* Ru [Im-3m], dilute Al solute: ML-r2SCAN heat of solution with respect to the pure elemental solute -1.14 eV
* K₂(NO₃)(N₃) [P-42₁m, no. 113]: ML-r2SCAN+rVV10 predicted band gap 2.47 eV
* Ba3CaTi3O10 [P-1]: ML-HSE06 ε_inf 4.37
* RuAl₂ [P6₂22, no. 180]: ML-r2SCAN average lattice thermal conductivity κL at 300 K without isotope scattering (Boltzmann transport equation, r2SCAN) 13.9 W/mK
* Sr on InAs(001): ML-r2SCAN specific interfacial energy -3.13 J m⁻²
* PO(AsO₄) [C2, no. 5]: ML-r2SCAN ε_inf 3.05
* SrTiO₃(100) [Pm-3m]/GeO₂(110) [P4₂/mnm] junction: ML-r2SCAN+rVV10 (remark: this method failed a lab check) work of separation per unit area 1.23 J m⁻²
* NiGeTe [P2₁/c, no. 14]: ML-r2SCAN predicted band gap 0.00 eV
* Ta3B4 [P-3m1], (10-10) surface: ML-r2SCAN WF 4.13 eV
* Sc3In2CuIr6 [P4/m], (211) surface: ML-r2SCAN adsorption energy E_ads of H at the r2SCAN level -1.09 eV
* Fm-3m TaN(100) on P-6m2 MoP(10-11): ML-r2SCAN+rVV10 (remark: this method failed a lab check) work of separation per unit area 3.21 J m⁻²
* C28H28MnN6O12 [P-1]: ML-r2SCAN+rVV10 electron effective mass 6.2 m_e